Approximate values from a learned model for possibly hypothetical materials

Calculations on NaCa₂TiV₂F₁₁ (P2₁) with ML-r2SCAN+U and HSE06 yield a frequency ω of the strongest infrared-active mode of 423 cm⁻¹.
With ML-r2SCAN+U and HSE06, we obtain for NiV(PO₄)₂ (C2/m) a frequency ω of the strongest infrared-active mode of 912 cm⁻¹.
With ML-DFT (r2SCAN), we obtain for mercury(II) metavanadate (C2/m) a frequency ω of the strongest infrared-active mode of 535 cm⁻¹.
With ML-r2SCAN+rVV10 and r2SCAN, we obtain for Ba₃LaGdS₆ (R3̄c) a frequency ω of the strongest infrared-active mode of 162 cm⁻¹.
With ML-r2SCAN+rVV10 and r2SCAN, we obtain for ZnGaAgP2Se4 (Cm) a frequency ω of the strongest infrared-active mode of 321 cm⁻¹.
Calculations on Rb₃AlO₃ (C2/m) with ML-DFT (r2SCAN) yield a frequency ω of the strongest infrared-active mode of 673 cm⁻¹.
With ML-DFT (r2SCAN), we obtain for Ag₂GaBSe₄ (I4̄) a frequency ω of the strongest infrared-active mode of 533 cm⁻¹.
With ML-DFT (r2SCAN), we obtain for Sn(TeO₃)₂ (P2₁/c) a frequency ω of the strongest infrared-active mode of 608 cm⁻¹.
Calculations on rubidium bisulfate (P1) with ML-DFT (r2SCAN) yield a frequency ω of the strongest infrared-active mode of 2915 cm⁻¹.
Calculations on ZnAl₂Te₂Se₂ (C2) with ML-r2SCAN+rVV10 and r2SCAN yield a frequency ω of the strongest infrared-active mode of 323 cm⁻¹.
With ML-DFT (r2SCAN), we obtain for lanthanum gallium garnet (Ia3̄d) a frequency ω of the strongest infrared-active mode of 354 cm⁻¹.
Calculations on AlSeI (Pmmn) with ML-r2SCAN+rVV10 and r2SCAN yield a frequency ω of the strongest infrared-active mode of 289 cm⁻¹.